Values estimated by a neural network for possibly hypothetical materials (not simulated directly):

Calculations on La2NiSnS6 [P-1] with ML-GW (G0W0 from HSE06) yield a predicted band gap Eg of 1.73 eV.
Calculations on Mg16Zn7SnS8Se16 [Pm] with ML-HSEsol yield a predicted band gap Eg of 1.96 eV.
Calculations on TiVReSi [Cmce] with ML-hybrid DFT (HSE06) yield a predicted band gap Eg of 0.00 eV.
With ML-HSE06+D3, we obtain for OsSi7S16 [Cm] a predicted band gap Eg of 1.75 eV.
With ML-hybrid DFT (HSE06), we obtain for NaLiPd2F6 [R3] a predicted band gap Eg of 3.78 eV.
With ML-hybrid DFT (HSE06), we obtain for Rb10Sr7Sn7Te4Se15 [C2/m] a predicted band gap Eg of 1.41 eV.
Calculations on GaNbO4 [Pbcn] with ML-hybrid DFT (HSE06) yield a predicted band gap Eg of 4.23 eV.
With ML-hybrid DFT (HSE06), we obtain for MgTa2Te4 [Imm2] a predicted band gap Eg of 0.17 eV.